Calculated results with some random noise added

The magnesium-potassium pair (Mg_Si–Kᵢ) in alpha-quartz silicon(IV) oxide (P3₂21, #154) was studied in approximate DFT-HSE06 (remark: the host may rearrange around K_i(-1)), where its pairing energy (Fermi level at the conduction band minimum, energy cost of separating the pair) equals 0.29 eV.
The boron-vacancy pair (B_Si–V_Si) in 4H-carborundum (P6₃mc, #186) was studied in approximate DFT-HSE06 (remark: B_Si–v_Si can rearrange into a lower defect; v_Si can rearrange into a lower defect), where its pairing energy ((B_Si–V_Si)′′ from B_Si′ + V_Si′, energy cost of separating the pair) equals -0.13 eV.